## Cs2 O5 Zr2 (Pnna)
ML-r2SCAN results
phonon contribution to the Helmholtz free energy (T = 1000 K): -311 meV per atom

## Ca1 Pd3 Zr2 (P6_3/mmc)
ML-r2SCAN results
phonon contribution to the Helmholtz free energy (T = 1000 K): -457 meV per atom

## Cd1 In1 La1 Mn1 S5 (P2_12_12)
ML-r2SCAN results
phonon contribution to the Helmholtz free energy (T = 1000 K): -395 meV per atom

## Ge2 Mg1 O5 (Cmcm)
ML-r2SCAN results
phonon contribution to the Helmholtz free energy (T = 1000 K): -162 meV per atom

## As1 Mo1 O6 Sc1 (P4_2nm)
ML-r2SCAN+U results
phonon contribution to the Helmholtz free energy (T = 1000 K): -183 meV per atom

## X1-Lu2SiO5
ML-r2SCAN results
phonon contribution to the Helmholtz free energy (T = 1000 K): -200 meV per atom

## Ce3(BO3)2Br3 (P63/m)
ML-r2SCAN+U results
phonon contribution to the Helmholtz free energy (T = 1000 K): -275 meV per atom

## Ca1 Mg2 O6 Te1 (R3)
ML-r2SCAN results
phonon contribution to the Helmholtz free energy (T = 1000 K): -181 meV per atom

## Br3 Na1 Ni1 (P6_3/mmc)
ML-r2SCAN+U+rVV10 results
phonon contribution to the Helmholtz free energy (T = 1000 K): -491 meV per atom

## Mn1 O8 W2 (P2_13)
ML-r2SCAN results
phonon contribution to the Helmholtz free energy (T = 1000 K): -215 meV per atom

## B1 C1 Hf3 (Cmcm)
ML-r2SCAN results
phonon contribution to the Helmholtz free energy (T = 1000 K): -288 meV per atom

## Al1 Ga1 Hg1 Se3 Te1 (P1)
ML-r2SCAN+rVV10 results
phonon contribution to the Helmholtz free energy (T = 1000 K): -453 meV per atom

## B12 H12 Tl2 (Fm-3)
ML-r2SCAN results
phonon contribution to the Helmholtz free energy (T = 1000 K): 1 meV per atom

## As1 Co1 Rb1 (P4/nmm)
ML-r2SCAN+rVV10 results
phonon contribution to the Helmholtz free energy (T = 1000 K): -449 meV per atom

## Ba1 Be2 Sb2 (P-3m1)
ML-r2SCAN results
phonon contribution to the Helmholtz free energy (T = 1000 K): -388 meV per atom

## Ba2SiSnSe6 (P21/m)
ML-r2SCAN+rVV10 results
phonon contribution to the Helmholtz free energy (T = 1000 K): -475 meV per atom

## Fe1 Si1 Y1 (P4/nmm)
ML-r2SCAN results
phonon contribution to the Helmholtz free energy (T = 1000 K): -345 meV per atom

## K1 Mn1 O4 (I4_1/a)
ML-r2SCAN results
phonon contribution to the Helmholtz free energy (T = 1000 K): -266 meV per atom

## Ba1 Ni2 O4 (P2_1/m)
ML-r2SCAN+U results
phonon contribution to the Helmholtz free energy (T = 1000 K): -227 meV per atom

## Al1 O6 Te1 Y1 (P-31c)
ML-r2SCAN results
phonon contribution to the Helmholtz free energy (T = 1000 K): -165 meV per atom

## K(SeO3)F (P21/c)
ML-r2SCAN results
phonon contribution to the Helmholtz free energy (T = 1000 K): -300 meV per atom

## AcBiSe2O6F2 (P21/m)
ML-r2SCAN results
phonon contribution to the Helmholtz free energy (T = 1000 K): -300 meV per atom

## Cs4 I6 Pb1 (R-3c)
ML-r2SCAN+rVV10 results
phonon contribution to the Helmholtz free energy (T = 1000 K): -648 meV per atom

## Co2 V1 (Fd-3m)
ML-r2SCAN results
phonon contribution to the Helmholtz free energy (T = 1000 K): -335 meV per atom